Surrogate-model predictions for real and hypothetical materials (not first-principles results):

Calculations on BaCoC2O6 in No. 2 with ML-r2SCAN+U yield a hole mass of 6.0 m_e.

With ML-r2SCAN+U, we obtain for MoVCd2O6 in No. 87 a hole mass of 1.98 m_e.

With ML-HSE06 with spin-orbit coupling where it matters, averaged at 300 K, over all directions, we obtain for TiO4C in No. 61 a mean hole mass in HSE06 of 3.05 mₑ.

With ML-r2SCAN, we obtain for BeCs2O2 in No. 14 a hole mass of 12.1 m_e.

Calculations on Mg6H12Pb3C13S14 in No. 166 with ML-r2SCAN yield a hole mass of 1.94 m_e.

With ML-r2SCAN+rVV10, we obtain for BeLi2GeTe4 in No. 82 a hole mass of 0.51 m_e.

Calculations on InSi3Ge3H13O3 in No. 76 with ML-r2SCAN+rVV10 yield a hole mass of 2.94 m_e.

With ML-r2SCAN+rVV10, we obtain for DyRbSe2 in No. 166 a hole mass of 0.69 m_e.

Calculations on VNbO5 in No. 129 with ML-r2SCAN yield a hole mass of 2.33 m_e.

Calculations on YMnO2(BO3) in Pmmn with ML-r2SCAN+U yield a hole mass of 2.61 m_e.

With ML-HSE06 with spin-orbit coupling where it matters, averaged at 300 K, over all directions, we obtain for LiCuGeSe3 in P1 (carriers: holes) a mean hole mass in HSE06 of 0.79 mₑ.

With ML-r2SCAN, we obtain for ZnTeO4 in No. 216 a hole mass of 3.8 m_e.